Values estimated by a neural network for possibly hypothetical materials (not calculations)

Calculations on ScTi2SbO7 [Imma] with ML-r²SCAN (remark: without LO-TO splitting) yield a highest zone-center phonon of 773 cm-1.